Task: estimate the ML-r2SCAN+rVV10 result for K₂WSe₄ [#62] (temperature: 300).
Answer: mean lattice thermal conductivity with one isotope of each element at 300 K by the Boltzmann equation in r2SCAN 0.39 W/(m K)

Task: estimate the ML-r²SCAN result for PbBiO(AsO₄) [#2] (at T = 300 K).
Answer: isotopically pure lattice thermal conductivity 1.40 W/(m K)

Task: estimate the ML-r²SCAN result for Cu9Cd3SrSb3Se13 [R3c].
Answer: mean lattice thermal conductivity with one isotope of each element at 300 K by the Boltzmann equation in r2SCAN 0.60 W/(m K)

Q: What does ML-r²SCAN give for Mg2SnSiP4 [I-4] (at 300 K)?
A: The isotopically pure lattice thermal conductivity is 19.1 W/(m K).

Q: What does ML-r²SCAN give for Li₆Ca₂Ge₃W₂N₁₀ [#63] (temperature: 300)?
A: The mean lattice thermal conductivity with one isotope of each element at 300 K by the Boltzmann equation in r2SCAN is 7.6 W/(m K).

Q: What does ML-r²SCAN give for HgBe₃S₄ [#8]?
A: The mean lattice thermal conductivity with one isotope of each element at 300 K by the Boltzmann equation in r2SCAN is 7.2 W/(m K).

Q: What does ML-r2SCAN+rVV10 give for Ga4GeSe7 [Pc]?
A: The mean lattice thermal conductivity with one isotope of each element at 300 K by the Boltzmann equation in r2SCAN is 1.77 W/(m K).

Q: What does ML-r2SCAN+U give for CoNi₃O₈ [#186] (at T = 300 K)?
A: The isotopically pure lattice thermal conductivity is 66 W/(m K).

Task: estimate the ML-r2SCAN+rVV10 result for ordered BaTe₀.₇₅S₀.₂₅ [#47] (at T = 300 K).
Answer: isotopically pure lattice thermal conductivity 3.4 W/(m K)

Task: estimate the ML-r2SCAN+rVV10 result for CaVSeO₆ [#163].
Answer: mean lattice thermal conductivity with one isotope of each element at 300 K by the Boltzmann equation in r2SCAN 5.9 W/(m K)

Task: estimate the ML-r²SCAN result for InGa2F9 [P321] (temperature: 300).
Answer: mean lattice thermal conductivity with one isotope of each element at 300 K by the Boltzmann equation in r2SCAN 3.8 W/(m K)

Q: What does ML-r²SCAN give for Ge7PdO16 [Immm] (temperature: 300)?
A: The mean lattice thermal conductivity with one isotope of each element at 300 K by the Boltzmann equation in r2SCAN is 37 W/(m K).

Task: estimate the ML-r2SCAN+rVV10 result for Na₇MgHg₈As₁₁ [#7] (at T = 300 K).
Answer: isotopically pure lattice thermal conductivity 0.41 W/(m K)

Task: estimate the ML-r²SCAN result for NaLi₂TaO₄ [#7] (at T = 300 K).
Answer: isotopically pure lattice thermal conductivity 5.2 W/(m K)

Task: estimate the ML-r²SCAN result for AgCuO [#139] (at T = 300 K).
Answer: isotopically pure lattice thermal conductivity 2.91 W/(m K)

Task: estimate the ML-r2SCAN+U result for AgFeF₅ [#15] (at T = 300 K).
Answer: isotopically pure lattice thermal conductivity 1.97 W/(m K)

Task: estimate the ML-r2SCAN+U result for H₁₉C₁₂SN₅O₆ [#33] (at T = 300 K).
Answer: isotopically pure lattice thermal conductivity 1.24 W/(m K)

Task: estimate the ML-r2SCAN+rVV10 result for BaLa2Se4 [Fd-3m] (at 300 K).
Answer: isotopically pure lattice thermal conductivity 2.00 W/(m K)

Q: What does ML-r²SCAN give for CuInSeS [#24]?
A: The mean lattice thermal conductivity with one isotope of each element at 300 K by the Boltzmann equation in r2SCAN is 6.3 W/(m K).

Task: estimate the ML-r²SCAN result for Y2HfO5 [P21/c] (at 300 K).
Answer: isotopically pure lattice thermal conductivity 2.15 W/(m K)

Task: estimate the ML-r2SCAN+rVV10 result for BeCdB2P4 [I-4].
Answer: mean lattice thermal conductivity with one isotope of each element at 300 K by the Boltzmann equation in r2SCAN 21.8 W/(m K)

Q: What does ML-r²SCAN give for Ba₃Sr₃CaZrB₆O₁₈ [#148]?
A: The mean lattice thermal conductivity with one isotope of each element at 300 K by the Boltzmann equation in r2SCAN is 1.48 W/(m K).

Q: What does ML-r2SCAN+rVV10 give for K₃Y₃NpSe₈ [#147] (temperature: 300)?
A: The mean lattice thermal conductivity with one isotope of each element at 300 K by the Boltzmann equation in r2SCAN is 2.15 W/(m K).

Task: estimate the ML-r2SCAN+rVV10 result for AlSiI [R-3m] (at 300 K).
Answer: isotopically pure lattice thermal conductivity 13.2 W/(m K)